Rough figures, taken from calculations and perturbed at random

{"formula": "HfZrO4", "sg": "Pc", "case": "Al_Hf-Ti_Hf complex, an ordered alloy", "xc": "approximate HSE06", "remark": "Al_Hf–Ti_Hf(+1) can rearrange into a lower defect; Al_Hf–Ti_Hf can rearrange into a lower defect; the host may rearrange around Al_Hf–Ti_Hf(+1)", "complex binding energy, Al_Hf(0) + Ti_Hf(+1) → Al_Hf–Ti_Hf(+1) [eV]": 0.14}